Estimated by a model fitted to DFT

According to estimated r2SCAN, the interstitial Sn atom with charge 0 in ZrSiO4 (zircon-type) has a migration energy of 0.49 eV.